Estimates for ideal, clean interfaces

hexagonal LaCu₂ (101̄0) grown on monoclinic TaTe₂ (201̄) was studied in surrogate r²SCAN+rVV10, where its work of separation equals 1.58 J/m².

Pm-3m Cu3Au(111) on I4/mmm TiH2(101) was studied in surrogate r²SCAN+rVV10, where its work of separation equals 2.13 J/m².